Ag2SrSiS4 [Pmn21]
functional: ML-r2SCAN meta-GGA
remark: without LO-TO splitting
highest phonon wavenumber at q = 0 (without LO–TO splitting): 525 cm^-1

LaZnO2 [C2/m]
functional: ML-HSE06 hybrid DFT
estimated bandgap: 1.4 eV

Pt3ZnB [Cmcm], (023) surface
functional: ML-r2SCAN meta-GGA
E_vac − E_F: 5.2 eV

I41/amd WB(001) on Pbam Ca2SnO4(010), fit 4
functional: ML-r2SCAN+rVV10
remark: this method failed a lab check
ideal work of separation (W_sep): 2.0 J m⁻²

MoNi₄ on a CdS(0001) substrate
functional: ML-r2SCAN with HSE06 band edges
remark: this method failed a lab check
barrier height Φ_Bn: 0.1 eV

Ac₃Ag₃As₄ [I-43d], (111) surface
functional: ML-r2SCAN meta-GGA
ionization potential (IP): 3.9 eV

In0.125Al0.5Ga0.375As0.5625P0.4375/AlAs on GaAs(001)
functional: ML-HSE06 + SOC
remark: this method failed a lab check
barrier height for electrons going from the first layer to the second layer: -0.1 eV

Pnma SrZrO3(010) on P-1 Fe3Al2Si3(001)
functional: ML-r2SCAN+rVV10 with HSE06 band edges
barrier height for holes going from the film to the substrate: -3.5 eV

Cd(0001) coating on TiSi(110)
functional: ML-r2SCAN+rVV10
remark: this method failed a lab check
separation work: 1.4 J m⁻²

CsTaCl₂ [P6₃/mmc], (11-23) surface
functional: ML-r2SCAN meta-GGA
ionization potential (IP): 2.7 eV

Zn3Mo4 [I4/mmm], (100) surface
functional: ML-r2SCAN meta-GGA
E_vac − E_F: 4.1 eV

CuNiSe₄ [P1]
functional: ML-r2SCAN meta-GGA
bulk resistivity at room temperature: 93 μΩ cm

BaZnCr₃GeO₁₂ [P-6m2]
functional: ML-r2SCANh
ε_inf: 4.0

AgBiS₂ [R-3m], neutral sulfur vacancy (V(S)), S-rich
functional: ML-r2SCAN meta-GGA
defect formation enthalpy ΔH_f: 1.6 eV

a-SiO₂/(Ac,Zr)O_x/a-HfO₂ (Ac:Zr = 75:25 in the interlayer)
functional: ML-r2SCAN meta-GGA
remark: a learned potential made the glass; this method failed a lab check; the HfO2 is largely crystalline
threshold-voltage change (ΔV_TH): -0.51 V

HgZn₅Se₃S₃ [Pmm2]
functional: ML-r2SCAN meta-GGA
high-frequency dielectric constant ε_∞ (r2SCAN): 6.4